Machine-learning estimates for possibly hypothetical materials (not calculations).

When Ga6PdLa(102) surface (P4/mmm) is calculated with an ML model of the study of adsorption in HSE06+D4 (starting from r2SCAN's structures), the energy of adsorption of H2O from the D4-corrected HSE06 hybrid functional is -0.78 eV.
We ran ML-DFT (r2SCAN) on Sm2Tl2SO3 (Cccm) and found that its high-frequency dielectric constant is 6.42.
We ran ML-r2SCAN+U on Tb2NiO4 (Cmce) and found that its bulk elastic modulus is 167 GPa.
We ran ML-DFT (r2SCAN) on KScTiS4 (Cm) (remark: without LO-TO splitting) and found that its highest-frequency Γ mode without LO–TO splitting is 377 cm-1.